Within ML-HSE06, Hf2 Te6 Th1 in P-31m, #162 is found to have an estimated E_g^dir of 1.42 eV.
Ca3 Rh8 Zn3 in Immm, #71 was studied in ML-r2SCAN, where its width of the energy range where the principal components of Re ε differ in sign equals 0.000 eV.
Within ML-r2SCAN+U, a B6 O18 Sc1 Sr6 Y1(0001) slab in R-3, #148 is found to have an energy of occupied surface states above the valence band maximum of 0.59 eV.
Co1 Cu1 Ni1 Ti1 in Pmmm, #47 was studied in ML-r2SCAN, where its universal anisotropy index A^U equals 0.61.
Cl3 P1 Se1 in Pnma, #62 was studied in ML-r2SCAN+rVV10, where its C11 equals 15 GPa.
Cu8 Hf1 Zn2 in C2/m, #12 was studied in ML-r2SCAN, where its optical reflectivity R at 550 nm equals 62.6 %.
Within ML-r2SCAN, Ag7 Al8 Ba24 Pd1 in P21/m, #11 is found to have a root-mean-square Fermi velocity of 1.64 ×10⁵ m/s.
Within ML-r2SCAN, Sc2PtAu in Pmc21 is found to have a N(E_F) of 0.632 per eV per atom.
Within ML-r2SCAN, Ca2 In2 Pt3 in C2/m, #12 is found to have a plasmonic quality factor −ε_1/ε_2 at 633 nm of 0.44.
Within ML-r2SCAN shifted to the HSE06 gap, Ag1 Hf1 Rb1 S3 in P21/m, #11 is found to have a Δn(λ → ∞) of 0.195.
Ni1 Sc1 Y2 in Pnma, #62 was studied in ML-r2SCAN, where its interband ε_2 at 1 eV equals 31.6.
Zr2CuSi in Pnma was studied in ML-r2SCAN, where its interband ε_2 at 1.25 eV equals 25.6.
B2 Ba2 Pd2 Pt2 Rh1 Ti1 in I4mm, #107 was studied in ML-r2SCAN, where its L* value equals 73.6.
Within ML-r2SCAN, Cs4 O11 Ti3 U1 in C2/c, #15 is found to have an estimated minimum direct band gap with spin-orbit coupling of 2.39 eV.
Within ML-r2SCAN, Al3 Pt12 Ru1 in Cmme, #67 is found to have a DFT+SOC formation energy of -0.51 eV atom⁻¹.
Within ML-r2SCAN + spin-orbit coupling, La6 S14 Te3 in P3, #143 is found to have a r²SCAN bandgap including SOC of 1.07 eV.
Within ML-r2SCAN, ErAl4Sn in F-43m is found to have an unscreened free-carrier plasma energy ħω_p of 5.60 eV.
Within ML-r2SCAN, Al3 Cu4 Mg1 Sr2 in P-4m2, #115 is found to have a ħω_p (max) of 5.37 eV.
Br5 Cs1 Fr1 Li3 in Cm, #8 was studied in ML-r2SCAN + spin-orbit coupling, where its valence-band spin-splitting constant equals 0.1059 eV Å.
Hf1 Ir3 Zr2 in Immm, #71 was studied in ML-r2SCAN, where its modulus of hydrostatic compression equals 205 GPa.
Within ML-r2SCAN+U, Fe2 Mn1 O6 Si1 in Cc, #9 (calculated at 300 K) is found to have a thermal diffusivity α (lattice only) of 1.51 mm²/s.
Within ML-r2SCAN, Ag1 Ba1 In2 in Cmmm, #65 is found to have an opaque-surface solar absorptance α_sol of 41.1 %.
Within ML-r2SCAN, Al8 Cr15 Fe9 in F-43m, #216 is found to have a ρ of 6.17 g/cm^3.
Within ML-r2SCAN, Cs3Ta2Ni4Pd3 in Cm is found to have an interband ε_2 at 0.5 eV of 21.2.
Ni3 Pt4 Sr2 Y1 in Pma2, #28 was studied in ML-r2SCAN, where its mean ε2 over 800–2500 nm (interband only, no Drude term) equals 37.2.
Within ML-r2SCAN, Be13 La1 in Fm-3c, #226 is found to have a C12 of 20 GPa.
Within ML-r2SCAN, Sc4NiInSn2 in R-3m is found to have a width of the energy range where the principal components of Re ε differ in sign of 0.000 eV.
Within ML-r2SCAN shifted to the HSE06 gap, Cr2 O8 Rb1 Sb1 in P-3, #147 is found to have a refractive index perpendicular to the c axis at 589 nm of 2.20.
Within ML-r2SCAN, Mn3 Ni7 Si2 in I4/mmm, #139 is found to have an optical reflectivity R at 550 nm of 56.1 %.
Within ML-r2SCAN, Cu1 Hg1 In1 Te3 in I-42d, #122 is found to have a longitudinal g_max of 12 mV m/N.
Within ML-r2SCAN, In2 O7 Pd2 in P2, #3 is found to have a cohesive energy (E_coh) of 4.08 eV atom⁻¹.
Within ML-r2SCAN, Cs1 F1 O2 Se1 in Pnma, #62 is found to have a Debye temperature of 173 K.